Surrogate-model predictions (not calculations)

Formula & Space group & System & Functional & Remark & Result \\
\hline
amorphous La$_{0.47}$Zn$_{0.33}$Sn$_{0.14}$Ga$_{0.06}$O$_{1.41}$ & - & - & ML-r²SCAN+rVV10 & a learned potential made the glass & density 6.14 g/cc \\
Mg$_{2}$CaS$_{3}$ & Fdd2, no. 43 & - & ML-G0W0 with spin-orbit coupling & - & estimated electronic band gap 5.19 eV \\
Ca$_{8}$Al$_{3}$GaGe$_{4}$O$_{22}$ & C2/m, no. 12 & - & ML-r2SCAN meta-GGA & - & isotopically pure average lattice thermal conductivity at 300 K (r2SCAN, BTE) 5.5 W/(m·K) \\
MgBe$_{2}$B$_{24}$C$_{4}$ & Imma, no. 74 & substitutional arsenic impurity at the boron site & ML-HSE06 hybrid DFT & further charges may be stable & acceptor level (0/-1) above E$_{v}$ 2.41 eV \\
Pt$_{3}$S$_{2}$ & Cmcm, no. 63 & - & ML-r2SCAN meta-GGA & - & B$_{0}$ 168 GPa \\
interface of In$_{0.1875}$Ga$_{0.8125}$As$_{0.25}$Sb$_{0.75}$ with AlAs on GaAs(001) & - & - & ML-HSE06 + SOC & this method failed a lab check & ΔE$_{v}$ (In$_{0.1875}$Ga$_{0.8125}$As$_{0.25}$Sb$_{0.75}$ relative to AlAs) 1.60 eV \\
HfGa$_{2}$ deposited on ZnS(001) & - & - & ML-r2SCAN meta-GGA & - & specific interfacial energy 0.35 J/m2 \\
I-42d CuBS2(110) on P63/mmc MoSe2(0001), fit 2 & - & - & ML-r²SCAN+rVV10 with HSE06 band edges & - & ΔE$_{v}$ (CuBS$_{2}$ relative to MoSe$_{2}$) -0.73 eV \\
Pa$_{3}$Tl$_{9}$Po$_{8}$Te$_{4}$ & P2/c, no. 13 & - & ML-r²SCAN+rVV10 & - & rigidity modulus 11.7 GPa \\
Sc$_{2}$Pt deposited on AlSb(001) & - & - & ML-r2SCAN meta-GGA & - & specific interfacial energy 0.13 J/m2 \\
Li$_{4}$ICl$_{3}$ & Cmmm, no. 65 & - & ML-r²SCAN+rVV10 & - & m$_{h}$ 1.40 m₀ \\
Zn2ScAl & P4/mmm & (111) surface & ML-r2SCAN meta-GGA & - & ΔE_CO* (r2SCAN) -1.43 eV \\